# Output of a DFT surrogate for possibly hypothetical materials

ML-r2SCAN on a learned potential's paths run on NbGe (Pnma), Ge migration by the interstitial mechanism, path: the easiest finished: migration barrier = 0.41 eV